A fitted model's guesses for materials that may not exist (not simulated directly)

1. non-crystalline GaGeTe (atomic ratio Ga:Ge:Te = 11:13:76): ML-HSE06 (remark: a learned potential made the glass) predicted gap without tail states 1.26 eV
2. amorphous Ge32Si12Se56: ML-HSE06 (remark: a learned potential made the glass) predicted gap without tail states 2.17 eV
3. amorphous Ge46Ga13Se41: ML-HSE06 (remark: a learned potential made the glass) predicted gap without tail states 1.75 eV
4. non-crystalline Si–La–Al–O (15.2 at.% Si, 14.8 at.% La, 7 at.% Al and 63 at.% O): ML-HSE06 (remark: a learned potential made the glass) predicted gap with tail states 5.67 eV
5. non-crystalline TaGeSeS (atomic ratio Ta:Ge:Se:S = 9:22:28:41): ML-HSE06 (remark: a learned potential made the glass) predicted gap without tail states 2.52 eV
6. non-crystalline GaSiTeSe (atomic ratio Ga:Si:Te:Se = 9:22:54:15): ML-HSE06 (remark: a learned potential made the glass) predicted gap without tail states 1.79 eV
7. non-crystalline Si–Sc–Ti–Al–O–N (25.1 at.% Si, 5.3 at.% Sc, 4.2 at.% Ti, 3.4 at.% Al, 42.8 at.% O and 19.2 at.% N): ML-HSE06 (remark: a learned potential made the glass) predicted gap with tail states 3.41 eV
8. non-crystalline GeAsSbSe (atomic ratio Ge:As:Sb:Se = 11:9:10:70): ML-r2SCAN+D3 (remark: a learned potential made the glass) predicted gap without tail states 1.61 eV
9. non-crystalline Ta–Si–Y–O (17.15 at.% Ta, 12.56 at.% Si, 0.92 at.% Y and 69.37 at.% O): ML-r2SCAN (remark: a learned potential made the glass) predicted gap with tail states 3.88 eV
10. amorphous Ge32Te13S55: ML-r2SCAN+D3 (remark: a learned potential made the glass) predicted gap without tail states 1.77 eV
11. non-crystalline GaAsSbTeS (atomic ratio Ga:As:Sb:Te:S = 8:10:25:9:48): ML-HSE06 (remark: a learned potential made the glass) predicted gap without tail states 1.98 eV
12. amorphous Se97Y3 oxide: ML-r2SCAN (remark: a learned potential made the glass) predicted gap with tail states 3.01 eV
13. non-crystalline SiSbTeSe (atomic ratio Si:Sb:Te:Se = 5:8:28:59): ML-HSE06 (remark: a learned potential made the glass) predicted gap without tail states 1.56 eV
14. non-crystalline SiAsTeSe (atomic ratio Si:As:Te:Se = 7:19:19:55): ML-r2SCAN+D3 (remark: a learned potential made the glass) predicted gap without tail states 1.47 eV
15. amorphous As46S12Te42: ML-r2SCAN+D3 (remark: a learned potential made the glass) predicted gap without tail states 1.13 eV
16. non-crystalline GePTeSe (atomic ratio Ge:P:Te:Se = 44:8:37:11): ML-HSE06 (remark: a learned potential made the glass) predicted gap without tail states 1.32 eV
17. amorphous Si86Al8Sc6 oxynitride with 9% N: ML-r2SCAN (remark: a learned potential made the glass) predicted gap with tail states 3.92 eV
18. non-crystalline Al–Si–Sr–O–N (16.3 at.% Al, 15.9 at.% Si, 8.5 at.% Sr, 48.6 at.% O and 10.7 at.% N): ML-r2SCAN (remark: a learned potential made the glass) predicted gap with tail states 3.45 eV
19. amorphous Si31Ge8Se43S18: ML-r2SCAN+D3 (remark: a learned potential made the glass) predicted gap without tail states 2.25 eV
20. amorphous Sb14Si8Se61Te17: ML-r2SCAN+D3 (remark: a learned potential made the glass) predicted gap without tail states 1.25 eV
21. non-crystalline SiAsTe (atomic ratio Si:As:Te = 30:14:56): ML-r2SCAN+D3 (remark: a learned potential made the glass) predicted gap without tail states 1.30 eV
22. non-crystalline Si–Mg–O–N (32.4 at.% Si, 3.2 at.% Mg, 57.3 at.% O and 7.1 at.% N): ML-HSE06 (remark: a learned potential made the glass) predicted gap with tail states 5.09 eV
23. amorphous Al73As27 oxynitride with 32% N: ML-HSE06 (remark: a learned potential made the glass) predicted gap with tail states 3.74 eV
24. non-crystalline Si–Mg–Ti–O–N (27.6 at.% Si, 5.2 at.% Mg, 4.1 at.% Ti, 52.4 at.% O and 10.7 at.% N): ML-r2SCAN (remark: a learned potential made the glass) predicted gap with tail states 2.36 eV
25. non-crystalline Ge–Y–Al–O–N (26.4 at.% Ge, 7.1 at.% Y, 2.1 at.% Al, 59.1 at.% O and 5.1 at.% N): ML-r2SCAN (remark: a learned potential made the glass) predicted gap with tail states 3.30 eV
26. non-crystalline SiTeSe (atomic ratio Si:Te:Se = 8:15:77): ML-r2SCAN+D3 (remark: a learned potential made the glass) predicted gap without tail states 1.43 eV
27. non-crystalline SbSeS (atomic ratio Sb:Se:S = 7:36:57): ML-HSE06 (remark: a learned potential made the glass) predicted gap without tail states 2.40 eV
28. non-crystalline AsSbTe (atomic ratio As:Sb:Te = 12:51:37): ML-HSE06 (remark: a learned potential made the glass) predicted gap without tail states 1.16 eV
29. non-crystalline GaSbTe (atomic ratio Ga:Sb:Te = 10:18:72): ML-HSE06 (remark: a learned potential made the glass) predicted gap without tail states 1.20 eV
30. amorphous Al53Ga34Y13 oxide: ML-r2SCAN (remark: a learned potential made the glass) predicted gap with tail states 3.76 eV
31. amorphous La41Si33Sc19Al7 oxide: ML-HSE06 (remark: a learned potential made the glass) predicted gap with tail states 5.58 eV
32. amorphous As38Ga20Te42: ML-HSE06 (remark: a learned potential made the glass) predicted gap without tail states 1.50 eV